Task: estimate the ML-r2SCAN meta-GGA result for Sr3MoO6 (space group Ia-3).
Answer: shear modulus 42.4 GPa

Task: estimate the ML-HSE06 + spin-orbit coupling result for AlP/In0.25Al0.1875Ga0.5625As0.875Sb0.125 on InP(001) (remark: this method failed a lab check).
Answer: hole barrier from the first layer into the second -0.72 eV

Q: What does ML-r2SCAN meta-GGA give for Ba2CaO3 (space group Fddd)?
A: The static dielectric constant is 39.1.

Q: What does ML-r2SCAN meta-GGA give for TlSrF3 (space group R3c)?
A: The mean electron effective mass is 0.75 m_e.

Task: estimate the ML-r2SCAN meta-GGA result for the a-SiO2/a-HfO2 interface with P–La oxide interlayer (cation ratio 50:50) (remark: a learned potential made the glass; this method failed a lab check; the HfO2 is largely crystalline).
Answer: threshold shift -0.494 V

Q: What does ML-r2SCAN+rVV10 give for a Sc3GeO(1 0 0) slab (space group Pm-3m)?
A: The work function is 3.09 eV.

Q: What does ML-r2SCAN meta-GGA give for a BTi29N40(0 1 1) slab (space group P1)?
A: The surface energy is 1.39 J/m2.

Task: estimate the ML-r2SCAN meta-GGA result for MgZn2Al6O12 (space group P-3m1) (remark: without LO-TO splitting).
Answer: highest zone-center phonon frequency 832 cm-1